Machine-learning estimates, not calculations

Task: estimate the estimated r2SCAN+rVV10 result for Pd2Ge(11-21) grown on Ti(10-10).
Answer: W_sep 4.1 J m⁻²

Q: What does estimated r2SCAN+rVV10 give for AlP(110) grown on GaAs(100)?
A: The W_sep is 1.3 J m⁻².

Q: What does estimated r2SCAN+rVV10 give for V(110) grown on MnBi(10-10)?
A: The W_sep is 2.7 J m⁻².

Q: What does estimated r2SCAN+rVV10 give for P63/mmc Re(10-10) on P21212 Pd7Se4(010)?
A: The W_sep is 3.2 J m⁻².

Q: What does estimated r2SCAN+rVV10 give for P63/mmc Mg(0001) on P63/mmc InSe(0001) (remark: this method failed a lab check: work of separation)?
A: The W_sep is 0.3 J m⁻².

Task: estimate the estimated r2SCAN+rVV10 result for NbC(100) grown on Ti(10-10).
Answer: W_sep 3.7 J m⁻²

Task: estimate the estimated r2SCAN+rVV10 result for MoSi2(101) grown on CuInTe2(110) (remark: this method failed a lab check: work of separation).
Answer: W_sep 1.4 J m⁻²

Q: What does estimated r2SCAN+rVV10 give for Al(001) on TiSi-ended Ti5Si3(0001) (Mn5Si3 structure) (remark: this method has passed no lab check, and failed one on pairs that react)?
A: The W_sep is 2.4 J m⁻².